Approximate values: calculated results with some random noise added.

For the Bi<sub>2</sub>Te<sub>2</sub>Se/ZrS<sub>3</sub> vdW heterojunction, the electron barrier from the lower sheet into the upper expected from approximate r2SCAN+rVV10 with HSE06 band edges is -0.64 eV.
The approximate r2SCAN+rVV10 with HSE06 band edges prediction for the hole barrier of hexagonal MoS<sub>2</sub>(0001) with a cubic ErSb(100) overlayer (remark: this method failed a lab check: a barrier's change between two metals on one substrate; 4f levels left out) is about 1.4 eV.
Approximate HSE06 + spin-orbit coupling shift of the electron barrier for P for Si in plane 3 (site 4, with 4 Si as neighbours) at a contact of amorphous Co0.50Si0.50 on Si, sample 2: -0.78 eV.
The hole barrier obtained with approximate r2SCAN with HSE06 band edges for PdSn3 on BP(001) (remark: this method failed its lab check) is about 0.94 eV.
The approximate HSE06 binding energy (positive if they attract) (F_O(+1) + v_O(+1) → F_O–v_O(+2)) for a vacancy–fluorine defect pair (VO–FO) in rhombohedral LaAlO<sub>3</sub> (R-3c) is about -0.4 eV.
The approximate r2SCAN number for the lowest energy found relative to the nearest pair (charge +2, 5.45 Å apart) of an oxygen–oxygen defect pair (OP–OP) in zinc-blende GaP is 0.24 eV.
The transition level above valence band (0/-1) for a hydrogen–beryllium defect pair (H<sub>i</sub>–Be<sub>Si</sub>) in 4H-SiC, according to approximate HSE06, is about 0.04 eV.
